Estimated by a model fitted to DFT

Within ML-predicted r²SCAN+rVV10, tetragonal TiGa3(001) deposited on antifluorite Na2Te(111) (remark: this method failed a lab check: work of separation) is found to have an ideal work of separation of 0.57 J/m2.